| Formula | Functional | Unrelaxed work of adhesion [J m-2] |
|---|---|---|
| ML WSe2/TiN(100) | ML-r2SCAN+rVV10 | 0.64 |